Calculated results with some random noise added

approximate HSE06 predicts that one H atom in an interstitial position and C at a site normally held by O on neighbouring sites in HfO2 [Pca21] has a binding energy of the +1 complex of 1.52 eV. approximate HSE06 gives C on Si's site next to a vacancy of Si in 4H-SiC [P63mc] (remark: C_Si–v_Si can rearrange into a lower defect; v_Si can rearrange into a lower defect) a binding energy (positive if they attract) (C_Si(0) + v_Si(-2) → C_Si–v_Si(-2)) of 0.61 eV.